Ag3SbO4 in Pmn21 | ML-r2SCAN | heat of formation -0.64 eV atom⁻¹
Ca3La6Mo7W6 in P2/m | ML-r2SCAN | heat of formation 0.10 eV atom⁻¹